{"compound": "BaZnSi", "space_group": "P6₃/mmc", "method": "ML-PBEsol + spin-orbit coupling", "resistivity at 300 K [μΩ cm]": 75}
{"compound": "La3Mo on amorphous SiO2", "method": "ML-r2SCAN", "remark": "a learned potential made the glass", "unrelaxed work of separation [J/m²]": 2.59}